Output of a DFT surrogate for known or invented materials:

ML-LDA run on Sc14V2FeAu2S14 (space group P2/m) finished: bulk modulus = 113 GPa
ML-r2SCAN+rVV10 run on hexagonal BaLaBeO3F (space group P-6m2, #187) finished: predicted bandgap energy = 3.79 eV
ML-r2SCAN run on orthorhombic Zn2NBr (space group Pna21, #33) finished: ε(0) = 14.9
ML-r2SCAN run on cubic Co2NiIn (space group Fm-3m, #225), (111) surface plane finished: ΔE_O* (r2SCAN) = -0.13 eV